Surrogate-model predictions

| Compound | Method | Remark | Ideal work of separation (W_sep) [J m-2] |
|---|---|---|---|
| hexagonal WSe2(0001) covered by tetragonal WSi2(001) | ML-predicted r2SCAN+rVV10 | this method failed a lab check: work of separation | 0.51 |
| hexagonal MoSe2(0001) covered by tetragonal Sn(110) | ML-predicted r2SCAN+rVV10 | this method failed a lab check: work of separation | 0.4 |